Estimates, from a fitted model

Columns: ML-estimated bulk modulus [GPa]; ML-estimated thermal conductivity [W/(m K)]; ML-estimated formation enthalpy [eV/atom]; ML-estimated volume per atom [Å³]; ML-estimated elastic modulus [GPa]
CdF₇HfRb: 40.8, 1.16, -3.39, 15.62, 55
MnAs₂P₂O₁₂: 51, 3.98, -1.87, 12.90, 90
MnZr₂F₁₀ (#15): 61, 1.77, -3.74, 14.37, 76
Be3Al1.95Cr0.05Si6O18: 175, 9.3, -3.17, 11.79, 210
CaY₄Hf₄CO₁₇: 167, 1.86, -3.62, 12.51, 200
LaTb₄: 36.6, 8.0, -0.05, 32.6, 49
PrTa₄ClO₁₁: 157, 1.72, -3.17, 13.45, 170
Cd(AgS)₂ (#164): 64, 0.60, -0.36, 20.0, 51
Ne₀.₉₂Pd₀.₀₈: 2.14, 2.66, -1.08, 18.16, 6.0
Ce₀.₉₅Sm₀.₀₅VO₄ (#141): 121, 3.87, -3.19, 14.70, 120
Ti₀.₉Zr₀.₁N₀.₉₃: 291, 46.6, -1.80, 9.93, 450
NiGeCl₆: 17.6, 1.58, -1.05, 23.8, 29
TlGaSb₂: 51, 3.61, -0.09, 31.5, 58
K₄Dy₂Y₃Cl₁₉: 20.1, 0.97, -2.52, 29.1, 23
Hg₃N: 42.1, 7.1, 0.33, 21.4, 34
TeS: 17.0, 1.91, 0.00, 27.7, 33